Properties predicted by machine learning for possibly hypothetical materials (not first-principles results).

tetragonal AlLiS2(001) surface (space group P-4m2, tetragonal) / ML-r2SCAN+rVV10 / surface energy: 0.72 J/m²
Ir(111)/single-layer arsenene / ML-r2SCAN+rVV10 with HSE06 band edges (remark: this method failed a lab check) / electron barrier: 0.90 eV
cubic CdCoNi4 (space group F-43m, cubic) / ML-r²SCAN / formation energy: 0.11 eV per atom
triclinic C3H13CaO11P(01-1) surface (space group P-1, triclinic) / ML-r2SCAN+U / surface energy: 0.31 J/m²